Within ML-r²SCAN+rVV10, Cd and Hg on each other's sites in HgCdTe2 (Pmn21) (charge: 0) is found to have an antisite pair formation energy (nearby sites) of 0.01 eV.
B/Li site exchange in Li3BC2 (No. 12) (charge: 0) was studied in ML-r2SCAN, where its antisite pair formation energy (nearby sites) equals 3.68 eV.
B/Cr site exchange in Cr3B4 (No. 71) (charge: 0) was studied in ML-r2SCAN, where its antisite pair formation energy (nearby sites) equals 5.37 eV.
Ce and Y on each other's sites in CeY3S6 (P21/m) (charge: 0) was studied in ML-r2SCAN, where its antisite pair formation energy (nearby sites) equals 0.29 eV.
Within ML-r2SCAN, N/O site exchange in Y2O2TiN2 (No. 164) (charge: 0) is found to have an antisite pair formation energy (nearby sites) of 0.07 eV.
Within ML-r2SCAN, As/Rh site exchange in RhCaAs (No. 109) (charge: 0) is found to have an antisite pair formation energy (nearby sites) of 1.75 eV.
Within ML-r2SCAN, Pd and Cu on each other's sites in PdPt5Cu6 (P2/m) (charge: 0) is found to have an antisite pair formation energy (nearby sites) of 0.06 eV.
Co and Sc on each other's sites in Sc8CoIn3 (P63mc) (charge: 0) was studied in ML-r2SCAN, where its antisite pair formation energy (nearby sites) equals 2.40 eV.
N/S site exchange in Nb6NS2 (No. 12) (charge: 0) was studied in ML-r2SCAN, where its antisite pair formation energy (nearby sites) equals 2.40 eV.
Fe/Si site exchange in Fe2HfSi2 (No. 139) (charge: 0) was studied in ML-r2SCAN, where its antisite pair formation energy (nearby sites) equals 2.43 eV.
Within ML-r2SCAN, Ga/Fe site exchange in GaFe3C (No. 166) (charge: 0) is found to have an antisite pair formation energy (nearby sites) of 2.12 eV.
Within ML-r2SCAN, Th/Hf site exchange in Hf3ThO8 (No. 2) (charge: 0) is found to have an antisite pair formation energy (nearby sites) of 0.43 eV.
Al/Ru site exchange in Al5Ru (No. 182) (charge: 0) was studied in ML-r2SCAN, where its antisite pair formation energy (nearby sites) equals 2.00 eV.
Within ML-r2SCAN, Ga/Sc site exchange in Ga3ScN4 (No. 215) (charge: 0) is found to have an antisite pair formation energy (nearby sites) of -0.52 eV.
Sb/Y site exchange in Y5Sb3Se (No. 193) (charge: 0) was studied in ML-r2SCAN, where its antisite pair formation energy (nearby sites) equals 4.91 eV.
Pt and Ni on each other's sites in Ni7Pt (Fm-3m) (charge: 0) was studied in ML-r2SCAN, where its antisite pair formation energy (nearby sites) equals -0.04 eV.